Estimated by a model fitted to DFT

According to ML-predicted r²SCAN+rVV10, a LaMg2(100) (Fd-3m)/SrS2(112) (I4/mcm) stack (remark: this method failed a lab check: work of separation) has an ideal work of separation of 2.12 J/m^2. According to ML-predicted r²SCAN+rVV10, a Pt(111) (Fm-3m)/Sr2NI(0001) (R-3m) stack (remark: this method failed a lab check: work of separation) has an ideal work of separation of 0.45 J/m^2. According to ML-predicted r²SCAN+rVV10, R-3m BaGeF6(11-20) on P-3m1 PtS2(0001) has an ideal work of separation of 0.21 J/m^2. According to ML-predicted r²SCAN+rVV10, a CoAl(111) (Pm-3m)/Th3N4(01-15) (R-3m) stack (remark: this method failed a lab check: work of separation) has an ideal work of separation of 2.83 J/m^2.